Formula & Symmetry & Method & Vibrational free energy F$_{vib}$ at T = 100 K [meV atom⁻¹] \\
\hline
NbSbO5 & C2/c & ML-r2SCAN & 73 \\
K$_4$PtAs$_2$ & R-3m, #166 & ML-r2SCAN+rVV10 & 12 \\